Values estimated by a neural network:

We ran ML-DFT (r2SCAN) on largely disordered AlHf on amorphous HfO2 (remark: a learned potential made the glass) and found that its work of separation W_sep without relaxation is 3.21 J/m².